Surrogate-model predictions for materials that may not exist (not first-principles results):

Rb4HgS3 (space group Cc, No. 9) by ML-r2SCAN meta-GGA → electronic permittivity by r2SCAN 3.4
Ca3Hf2O7 (space group Cmc2_1, No. 36) by ML-r2SCAN meta-GGA → electronic permittivity by r2SCAN 3.8
ordered ZnTe0.25S0.75 (space group P2/m, No. 10) by ML-r2SCAN meta-GGA → electronic permittivity by r2SCAN 6.2
La2O3 (space group C2/m, No. 12) by ML-r2SCAN meta-GGA → electronic permittivity 4.4
BaNd2Se4 (space group Pnma, No. 62) by ML-HSE06 hybrid DFT → electronic permittivity 6.1
Sr2ZnUO6 (space group I4/mmm, No. 139) by ML-HSE06 hybrid DFT → electronic permittivity 4.0
Cs2SiS3 (space group C2/m) by ML-r2SCAN meta-GGA → electronic permittivity by r2SCAN 3.3
Na2HfGeTe4 (space group C2/c, No. 15) by ML-r2SCAN meta-GGA → electronic permittivity 11